Values estimated by a neural network for possibly hypothetical materials

ML-DFT-HSE06 predicts that a La_Se center in Ca2LaCu2SnSe2S4 (P-1) (remark: further charges may be stable) has a transition level ε(0/-) measured from the VBM of 1.06 eV.

ML-DFT-HSE06 gives Sn on Sr's site in Sr3SnO4(O2) (P21/c) (remark: further charges may be stable) a transition level ε(0/-) measured from the VBM of 3.65 eV.

ML-DFT-HSE06 gives C on Bi's site in Bi5O7(NO3) (P21/c) (remark: further charges may be stable) a transition level ε(0/-) measured from the VBM of 2.45 eV.

ML-r²SCAN with HSE06 band edges predicts that a Mn_Ti center in BaTi4O9 (Pmmn) (remark: further charges may be stable) has a transition level ε(0/-) measured from the VBM of 2.91 eV.

ML-DFT-HSE06 gives Nb on Si's site in Ti2Pt2SnSi (Pm) (remark: further charges may be stable) a transition level ε(0/-) measured from the VBM of 1.05 eV.

ML-r²SCAN+rVV10 with HSE06 band edges gives a H_i center in Mg2BrCl3 (R-3m) (remark: further charges may be stable) a transition level ε(0/-) measured from the VBM of 3.85 eV.

ML-r²SCAN with HSE06 band edges gives a H_i center in Cu10Te4S13 (Cm) (remark: further charges may be stable) a transition level ε(0/-) measured from the VBM of 0.95 eV.

ML-r²SCAN with HSE06 band edges predicts that a Mn_Ca center in CaAu2F8 (P2_1/c) (remark: further charges may be stable) has a transition level ε(0/-) measured from the VBM of 4.40 eV.

ML-r²SCAN with HSE06 band edges gives Sr vacancy in SrCaSc2O5 (Cmcm) (remark: further charges may be stable) a transition level ε(0/-) measured from the VBM of 0.79 eV.

ML-r²SCAN with HSE06 band edges gives Ti on Ta's site in Ba2BTaO6 (Fm-3m) (remark: further charges may be stable) a transition level ε(0/-) measured from the VBM of 0.79 eV.

ML-r²SCAN+rVV10 with HSE06 band edges predicts that a Ge_Cd center in Cd4SeS3 (R3m) (remark: further charges may be stable) has a transition level ε(0/-) measured from the VBM of 2.07 eV.

ML-DD-RSH-CAM predicts that S vacancy in OsSeS (P-3m1) (remark: further charges may be stable) has a transition level ε(0/-) measured from the VBM of 0.89 eV.